{"formula": "Sr4Ca4ZnBi6", "sg": "Cmc21", "case": "at 300 K", "xc": "ML-r²SCAN+rVV10", "heat-capacity-weighted anharmonic phonon linewidth as a percentage of frequency": 2.53}
{"formula": "Sr3Si2Lu6O16", "sg": "P-1", "case": "at 300 K", "xc": "ML-r2SCAN", "heat-capacity-weighted anharmonic phonon linewidth as a percentage of frequency": 2.31}
{"formula": "scandium sesquisulfide (Sc2S3)", "sg": "Immm", "case": "for T = 300 K", "xc": "ML-r²SCAN+rVV10", "heat-capacity-weighted anharmonic phonon linewidth as a percentage of frequency": 1.38}
{"formula": "BaGe(AlO3)2", "sg": "R-3", "case": "for T = 300 K", "xc": "ML-r2SCAN", "heat-capacity-weighted anharmonic phonon linewidth as a percentage of frequency": 1.44}
{"formula": "La2GdAlO6", "sg": "P21/c", "case": "for T = 300 K", "xc": "ML-r2SCAN", "heat-capacity-weighted anharmonic phonon linewidth as a percentage of frequency": 2.85}
{"formula": "Sr12Y3Al3Ge3Se13", "sg": "C2/c", "case": "for T = 300 K", "xc": "ML-r²SCAN+rVV10", "heat-capacity-weighted anharmonic phonon linewidth as a percentage of frequency": 1.32}
{"formula": "Zn2Al2O5", "sg": "Pbcm", "case": "for T = 300 K", "xc": "ML-r2SCAN", "heat-capacity-weighted anharmonic phonon linewidth as a percentage of frequency": 1.73}
{"formula": "Hg3P3Se4S", "sg": "C2/c", "case": "at 300 K", "xc": "ML-r2SCAN", "heat-capacity-weighted anharmonic phonon linewidth as a percentage of frequency": 5.40}
{"formula": "olivine LiMgAsO4", "case": "for T = 300 K", "xc": "ML-r2SCAN", "heat-capacity-weighted anharmonic phonon linewidth as a percentage of frequency": 3.97}
{"formula": "MgNi2Mo3O12", "sg": "Cm", "case": "for T = 300 K", "xc": "ML-r²SCAN+rVV10", "heat-capacity-weighted anharmonic phonon linewidth as a percentage of frequency": 3.10}
{"formula": "Er2Nb3AgO11", "sg": "Pnma", "case": "for T = 300 K", "xc": "ML-r2SCAN", "heat-capacity-weighted anharmonic phonon linewidth as a percentage of frequency": 4.25}
{"formula": "Na2ReF6", "sg": "P42/mnm", "case": "for T = 300 K", "xc": "ML-r2SCAN", "heat-capacity-weighted anharmonic phonon linewidth as a percentage of frequency": 5.57}
{"formula": "La4MnOSe6", "sg": "P63mc", "case": "for T = 300 K", "xc": "ML-r2SCAN", "heat-capacity-weighted anharmonic phonon linewidth as a percentage of frequency": 5.92}
{"formula": "In2Sn2O7", "sg": "Fd-3m", "case": "at 300 K", "xc": "ML-r2SCAN", "heat-capacity-weighted anharmonic phonon linewidth as a percentage of frequency": 6.63}
{"formula": "lithium hydrogen difluoride (LiHF2)", "sg": "Pnnm", "case": "for T = 300 K", "xc": "ML-r2SCAN", "heat-capacity-weighted anharmonic phonon linewidth as a percentage of frequency": 5.75}
{"formula": "Ho(OH)2I", "sg": "P21/m", "case": "for T = 300 K", "xc": "ML-r²SCAN+rVV10", "heat-capacity-weighted anharmonic phonon linewidth as a percentage of frequency": 4.72}
{"formula": "FeAsO2F2", "sg": "C2/c", "case": "for T = 300 K", "xc": "ML-r²SCAN+U", "heat-capacity-weighted anharmonic phonon linewidth as a percentage of frequency": 2.53}
{"formula": "NaMn3CrSe5", "sg": "Ama2", "case": "for T = 300 K", "xc": "ML-r2SCAN", "heat-capacity-weighted anharmonic phonon linewidth as a percentage of frequency": 5.07}
{"formula": "Co3MnS4", "sg": "P-43m", "case": "at 300 K", "xc": "ML-r2SCAN", "heat-capacity-weighted anharmonic phonon linewidth as a percentage of frequency": 0.99}
{"formula": "sodium selenate (Na2SeO4)", "sg": "P622", "case": "for T = 300 K", "xc": "ML-r2SCAN", "heat-capacity-weighted anharmonic phonon linewidth as a percentage of frequency": 6.07}
{"formula": "K3NaTh2O6", "sg": "C2/c", "case": "at 300 K", "xc": "ML-r2SCAN", "heat-capacity-weighted anharmonic phonon linewidth as a percentage of frequency": 4.76}
{"formula": "Ba2CaCu2BeS6", "sg": "P4/mmm", "case": "at 300 K", "xc": "ML-r2SCAN", "heat-capacity-weighted anharmonic phonon linewidth as a percentage of frequency": 4.16}
{"formula": "Ba3CaAl6Ge3SeO21", "sg": "P21", "case": "for T = 300 K", "xc": "ML-r2SCAN", "heat-capacity-weighted anharmonic phonon linewidth as a percentage of frequency": 2.44}
{"formula": "MgTeO4", "sg": "P2/c", "case": "for T = 300 K", "xc": "ML-r2SCAN", "heat-capacity-weighted anharmonic phonon linewidth as a percentage of frequency": 1.11}